# Output of a DFT surrogate for real and hypothetical materials

We ran ML-r²SCAN+rVV10 on CdGa4As4Se [R3m] (at 300 K) and found that its ω at 50% κ_ph accumulation is 59 cm^-1.